Estimates, from a fitted model

# ML-estimated shear wave velocity [km/s]; ML-estimated heat of formation [eV/atom]; ML-estimated thermal conductivity [W/(m K)]; ML-estimated Debye temperature [kelvin]
SmScMo2 | 2.15 -0.01 18 228
CsNa3NiBr6 | 1.38 -1.5 0.55 148
TmTe2S | 1.90 -1.2 27 182
TiRhSb | 2.68 -0.9 14 332
Ni6Ge1.25P1.75 | 2.78 -0.43 19 360
LuNi0.99Co0.01Sb | 2.57 -0.9 4.1 316
HfMn2O4 | 2.88 -2.8 3.4 427
Ti2AlC0.2N0.8 | 5.3 -1.1 26 719